| compound | symmetry | theory | remark | top zone-centre optical mode [cm-1] |
|---|---|---|---|---|
| LaCr(PO4)2 | P-3 | ML-r2SCAN+U | without LO-TO splitting | 1157 |
| HgNiCuCdMg<sub>28</sub>O<sub>32</sub> | P-1, no. 2 | ML-r2SCAN+U | without LO-TO splitting | 626 |